Rh3AlSn (space group P21/m)
functional: ML-r²SCAN
interband ε2 (1.5 eV): 28.8

Sr2La4Sn3O2 (space group I4/mmm)
functional: ML-r2SCAN+rVV10
net moment: 0.001 μB per atom

Ba3Sr3In4Ag2Sn5 (space group #65)
functional: ML-r²SCAN
elastic constant (C12): 21 GPa

Y3InSe6 (space group P21/m)
functional: ML-r2SCAN shifted to the HSE06 gap + spin-orbit coupling
birefringence at 589 nm: 0.172

Ca2CuTiO6 (space group #148), at 300 K
functional: ML-r2SCAN+U
heat capacity weighted anharmonic linewidth percent of frequency: 5.30

Y3Ti3Ga16Ru7 (space group #225)
functional: ML-r²SCAN
interband ε2 (2 eV): 20.4

Ba3Sr3Ta2As4Se21 (space group #5)
functional: ML-r²SCAN
hole density of states mass: 2.73 m_e

Rb4(H3AsO4)(HSO4)2(SO4) (space group #2)
functional: ML-r2SCAN + spin-orbit coupling
r2SCAN gap with the coupling: 5.12 eV